Estimates for ideal, clean interfaces

I41md NbP(103) on Pnma Ni3B(011) / ML-estimated r²SCAN+rVV10 / interface separation energy 3.94 J/m²